Output of a DFT surrogate for materials that may not exist (not calculations).

## Cu(111) on top of Zr-terminated SrZrO3(010)
ML-r2SCAN+rVV10 with HSE06 band edges results
n-type barrier height: 2.06 eV

## Pd(001) on top of Li3PO4(110)
ML-r2SCAN+rVV10 with HSE06 band edges results
n-type barrier height: 5.02 eV

## Ni(001) on top of YAlO3(010)
ML-r2SCAN+rVV10 with HSE06 band edges results
n-type barrier height: 4.04 eV

## Re(0001) on top of SrF2(111)
ML-r2SCAN+rVV10 with HSE06 band edges results
n-type barrier height: 3.38 eV

## In(101) on top of Al2SiO5(001)
ML-r2SCAN+rVV10 with HSE06 band edges results
n-type barrier height: 3.14 eV

## Cu(111) on ZrO2(100) (polar orthorhombic hafnia structure)
ML-r2SCAN+rVV10 with HSE06 band edges results
n-type barrier height: 1.38 eV

## Ni(111) on top of CeO2(110)
ML-r2SCAN+rVV10 with HSE06 band edges results
n-type barrier height: 0.90 eV

## Fe(110) on top of baddeleyite-type HfO2(001)
ML-r2SCAN+rVV10 with HSE06 band edges results
n-type barrier height: 1.64 eV

## TiN(001) on Sc2Si2O7(110) (thortveitite structure)
ML-r2SCAN+rVV10 with HSE06 band edges results
n-type barrier height: 1.25 eV

## Pd(111) on CaZrO3(001) (orthorhombic perovskite structure)
ML-r2SCAN+rVV10 with HSE06 band edges results
n-type barrier height: 2.52 eV

## Co(0001) on top of polar orthorhombic hafnia-type HfO2(210)
ML-r2SCAN+rVV10 with HSE06 band edges results
n-type barrier height: 2.66 eV

## Co(0001) on top of Ti-terminated CaTiO3(010)
ML-r2SCAN+rVV10 with HSE06 band edges results
n-type barrier height: 0.51 eV

## Sb(0001) on Sr-ended SrHfO3(010) (orthorhombic perovskite structure)
ML-r2SCAN+rVV10 with HSE06 band edges results
n-type barrier height: 3.81 eV

## Mg(0001) on YPO4(100) (zircon structure)
ML-r2SCAN+rVV10 with HSE06 band edges results
n-type barrier height: 2.56 eV

## Re(0001) on HfO2(100) (polar orthorhombic hafnia structure)
ML-r2SCAN+rVV10 with HSE06 band edges results
n-type barrier height: 2.09 eV

## Ti(0001) on top of α-silicon nitride-type Si3N4(0001)
ML-r2SCAN+rVV10 with HSE06 band edges results
n-type barrier height: 3.42 eV